Estimates, from a fitted model

Each compound, then its ML-estimated melting point [K]
K0.6Cs0.4Cl 937
RbVS3 914
Sr₂HPb 1219
RhFe₂ (No. 74) 1670
InZnCa 1061
InCe 1500
Tl₃Al₇Te₆S₆ 1090
K0.9Na0.1Cl 936
PrRb₃Br₆ 975
PtCuGe 1051
SnHf₃ 2100
Ge₀.₈₅Sn₀.₁₅ (No. 194) 844
PbICl 685
Ca₃Cs₄H₁₀ 921